Estimates for ideal, clean interfaces

cubic GaAs(100)/orthorhombic RuAl2(001) stack by surrogate r2SCAN+rVV10 => work of separation 1.71 J/m^2